Within ML-r2SCAN meta-GGA, Cs9RbTe3SeO8 (P-1) is found to have an electronic polarisability of 66.1 Å³ per formula unit.
Within ML-r2SCAN meta-GGA, orthorhombic Ca2InScO5 (Cmc2_1, No. 36) is found to have an electronic polarisability of 13.8 Å³ per formula unit.
Within ML-r²SCAN and r²SCAN+rVV10, orthorhombic Na4Hf3Ag2Pb3S12 (Pnma, No. 62) is found to have an electronic polarisability of 70 Å³ per formula unit.
Within ML-HSE06 hybrid DFT, rhombohedral Sr7SiSn7O16 (R-3, No. 148) is found to have an electronic polarisability of 64.6 Å³ per formula unit.
Rb2KYF6 (P21/c) was studied in ML-r2SCAN meta-GGA, where its electronic polarisability equals 11.7 Å³ per formula unit.
Within ML-r²SCAN+U and HSE06, rhombohedral Sr2MnTiO6 (R-3m, No. 166) is found to have an electronic polarisability of 17.3 Å³ per formula unit.
Within ML-r2SCAN meta-GGA, triclinic Cs4Ba3Ge3O8 (P-1, No. 2) is found to have an electronic polarisability of 47.1 Å³ per formula unit.
Within ML-HSE06 hybrid DFT, tetragonal Na3ZnH5 (I4/mcm, No. 140) is found to have an electronic polarisability of 11.0 Å³ per formula unit.
Within ML-r²SCAN+U and HSE06, orthorhombic NiAlCrO4 (Imma, No. 74) is found to have an electronic polarisability of 8.0 Å³ per formula unit.
cubic La2O3 (Ia-3, No. 206) was studied in ML-HSE06 hybrid DFT, where its electronic polarisability equals 10.5 Å³ per formula unit.
Within ML-HSE06 hybrid DFT, cubic Na3Ca3AlAs4 (P-43n, No. 218) is found to have an electronic polarisability of 43.8 Å³ per formula unit.
Within ML-r2SCAN meta-GGA, orthorhombic BaSe2O6 (Cmcm, No. 63) is found to have an electronic polarisability of 14.5 Å³ per formula unit.
orthorhombic Tl2PtS2 (Immm, No. 71) was studied in ML-HSE06 hybrid DFT, where its electronic polarisability equals 21.8 Å³ per formula unit.
Within ML-HSE06 hybrid DFT, Cs3KNa8Ho4P8O32 (P-1) is found to have an electronic polarisability of 49.6 Å³ per formula unit.
Cs2Mo2O7 (P-1) was studied in ML-HSE06 hybrid DFT, where its electronic polarisability equals 20.3 Å³ per formula unit.
Within ML-r²SCAN and r²SCAN+rVV10, GaSiS3 (P-31m) is found to have an electronic polarisability of 15.9 Å³ per formula unit.